Surrogate-model predictions

Calculations on Ge interstitial with charge 0 in ZnO (space group P63mc) (wurtzite) with estimated HSE06 yield a rate-limiting migration barrier of 0.86 eV.
With estimated r2SCAN, we obtain for vacancy-mediated antimony diffusion in NiSi2 (space group Fm-3m) (fluorite-type, on Ni's site, paired with a vacancy of Ni) a migration barrier of 3.38 eV.
Calculations on interstitially diffusing Ta in the +2 charge state in SiGe (ordered zinc-blende) with ML-estimated r2SCAN yield a kinetic barrier to long-range diffusion of 2.21 eV.
Calculations on Nb_Ga bound to a nearest-neighbour Ga vacancy in the -1 charge state in GaN (space group P63mc) (wurtzite) with estimated r2SCAN yield a migration energy of 2.59 eV.
With ML-predicted r2SCAN, we obtain for Ti atom at an interstitial site with charge +3 in monoclinic ZrO2 a migration energy of 2.46 eV.
Calculations on diffusing Zr interstitials with charge +4 in zinc-blende GaAs with ML-predicted HSE06 yield a migration barrier of 2.12 eV.
Calculations on the 0 state of C on O moving with a neighbouring V_O in wurtzite BeO with ML-estimated HSE06 yield an activation energy for migration of 3.1 eV.
With ML-estimated r2SCAN, we obtain for B on Co moving with a neighbouring V_Co in CoSi2 (fluorite-type) an energy barrier for diffusion (excluding formation) of 2.6 eV.